ordered Mg0.5Zn0.5SiAs2 in I-4, tetragonal by ML-DFT-r2SCAN (remark: without LO-TO splitting) => highest-frequency Γ mode without LO–TO splitting 398 cm^-1
MgZn3O4 in Pmn21, F on O's site by ML-r2SCAN with HSE06 band edges (remark: further charges may be stable) => donor level (+/0) above Ev 3.19 eV
CaAgAlF6 in P-31c, trigonal by ML-DFT-r2SCAN => rigidity modulus 18.3 GPa
CdAlSbTe in Pca2_1, orthorhombic by ML-r2SCAN+rVV10 => predicted E_gap 1.62 eV
trigonal La2O3(0001)/trigonal Pr2O3(01-11) heterojunction by ML-r2SCAN+rVV10 with HSE06 band edges (remark: 4f levels left out) => valence-band offset (La2O3 minus Pr2O3) -0.12 eV
Rb2TaTe3 in P-1 by ML-DFT-r2SCAN => electronic contribution to the dielectric constant from r2SCAN 4.74
Al6GaSb2 in C2/m by ML-DFT-r2SCAN => predicted E_gap 0.00 eV
Li2PbS3 in C2/m, monoclinic by ML-DFT-HSE06 => predicted E_gap 1.55 eV